an ML model of a dielectric-dependent hybrid + spin-orbit coupling predicts that SrZrxSn1−xO3 (x = 0.25)/KTaO3 on a (001) LSAT substrate (remark: this method failed a lab check) has an electron barrier from the first layer into the second of -1.68 eV.
an ML model of a dielectric-dependent hybrid + spin-orbit coupling predicts that BiGaO3/KTaxSb1−xO3 (x = 0.5) on a (001) PbHf0.25Ti0.75O3 substrate (remark: this method failed a lab check) has an electron barrier from the first layer into the second of 0.79 eV.